Machine-learning estimates, not calculations

When NiSi(111) covered by Ti(0001) is calculated with ML-predicted r2SCAN+rVV10 (remark: this method has passed no lab check, and failed one on pairs that react), the separation work is 4.6 J m-2.
When the monoclinic InTaO4(010)/cubic BAs(110) interface is calculated with ML-predicted r2SCAN+rVV10, the ideal work of separation (W_sep) is 1.6 J m-2.
We ran ML-predicted r2SCAN+rVV10 on the cubic Ti2C(100)/cubic ScPd3(100) interface and found that its ideal work of separation (W_sep) is 3.3 J m-2.
We ran ML-predicted r2SCAN+rVV10 on the hexagonal YGa2(11-20)/orthorhombic TaVO5(010) interface (remark: this method failed a lab check: work of separation) and found that its ideal work of separation (W_sep) is 1.5 J m-2.
When the tetragonal PrOBr(001)/orthorhombic BaTiO3(100) interface is calculated with ML-predicted r2SCAN+rVV10, the ideal work of separation (W_sep) is 0.5 J m-2.
When Pm-3m HoRh(100) on P63/mmc Zr(0001) is calculated with ML-predicted r2SCAN+rVV10, the ideal work of separation (W_sep) is 4.5 J m-2.
We ran ML-predicted r2SCAN+rVV10 on the orthorhombic CaAg(010)/rhombohedral FeBO3(10-11) interface (remark: this method failed a lab check: work of separation) and found that its ideal work of separation (W_sep) is 2.5 J m-2.
When the trigonal SrMg2As2(10-11)/tetragonal TlInSe2(100) interface is calculated with ML-predicted r2SCAN+rVV10, the ideal work of separation (W_sep) is 0.3 J m-2.
When the cubic Ni(100)/cubic Mo3Ga(100) interface is calculated with ML-predicted r2SCAN+rVV10, the ideal work of separation (W_sep) is 5.1 J m-2.
We ran ML-predicted r2SCAN+rVV10 on the rhombohedral Al2O3(0001)/trigonal ThCu2P2(0001) interface and found that its ideal work of separation (W_sep) is 0.8 J m-2.
We ran ML-predicted r2SCAN+rVV10 on the orthorhombic IrSi(101)/hexagonal TaSi2(0001) interface and found that its ideal work of separation (W_sep) is 3.4 J m-2.
When the cubic InP(111)B/rhombohedral Sb2Te2Se(0001) interface is calculated with ML-predicted r2SCAN+rVV10, the ideal work of separation (W_sep) is 0.3 J m-2.